Estimated by a model fitted to DFT

[ML-predicted HSE06] 4H-SiC in P63mc, N substituting for Si adjacent to As substituting for C (remark: shallow levels aren't counted): transition level ε(0/+1) measured down from the CBM = 1.48 eV
[ML-predicted HSE06] wurtzite GaN in P63mc, K on Ga's site next to a vacancy of N: Eb (positive if bound) for EF at midgap = 2.58 eV
[surrogate HSE06] theta-Al2O3, N at an interstitial site adjacent to C substituting for O: Eb (positive if bound) for neutral defects = 2.29 eV
[estimated HSE06] monoclinic HfO2, Cu at an interstitial site adjacent to Al substituting for Hf: Eb (positive if bound) for Al_Hf^-1 + Cu_i^-1 → (Al_Hf–Cu_i)^-2 = 0.47 eV
[ML-HSE06] ZnO, In substituting for Zn adjacent to C substituting for O: Eb (positive if bound) for EF at the CBM = 0.97 eV
[estimated HSE06] low quartz (SiO2), Sr substituting for Si adjacent to S substituting for O: Eb (positive if bound) for S_O^0 + Sr_Si^-1 → (S_O–Sr_Si)^-1 = 2.24 eV
[estimated HSE06] monoclinic ZrO2 in P21/c, P on Zr's site next to a vacancy of Zr (remark: shallow levels aren't counted): transition level ε(0/+1) measured from the VBM = 1.64 eV